ML estimates for real and hypothetical materials (not simulated directly)

## Pd₄Bi₂Sb (space group I4̄2d)
ML-r²SCAN+rVV10 results
elastic constant (C33): 142 GPa

## Y2O2Te (space group P4/mnc), F on Te's site, in the growth that favours it most
ML-r²SCAN with HSE06 band edges results
remark: further charges may be stable
formation energy with Fermi level at valence band top (charge 0): 0.65 eV

## KLiGeO3 (space group P21/m)
ML-r²SCAN results
distance to the next valence band: 0.006 eV

## ScIn₃Ag₄Ge₄O₁₆ (space group P3̄1c)
ML-r²SCAN+rVV10 results
longitudinal sound speed: 5.25 km/s